These calculated values have been blurred a little, so none is exact

β-Si$_{3}$N$_{4}$, magnesium atom occupying a silicon lattice site complexed with a magnesium atom occupying a silicon lattice site (MgSi–MgSi); approximate hybrid DFT (HSE06) (remark: Mg_Si–Mg_Si(-4) may not be converged); pairing energy (> 0 is attractive) for Fermi energy at the conduction band edge: -2.41 eV
hexagonal La$_{2}$O$_{3}$, fluorine atom occupying an oxygen lattice site complexed with a nitrogen atom occupying an oxygen lattice site (FO–NO); approximate hybrid DFT (HSE06) (remark: a level of F_O(0) may be missing); pairing energy (> 0 is attractive) for neutral pair from neutral constituents: 2.87 eV
diamond (C), phosphorus–vacancy pair (PC–VC); approximate hybrid DFT (HSE06); pairing energy (> 0 is attractive) for Fermi energy at mid-gap: 7.47 eV
monoclinic HfO$_{2}$ (space group P2$_{1}$/c), lutetium atom occupying a hafnium lattice site complexed with a tantalum atom occupying a hafnium lattice site (LuHf–TaHf); approximate hybrid DFT (HSE06); pairing energy (> 0 is attractive) for Lu$_{Hf}$ (q = -1) + Ta$_{Hf}$ (q = -1) -> (Lu$_{Hf}$–Ta$_{Hf}$) (q = -2): -0.15 eV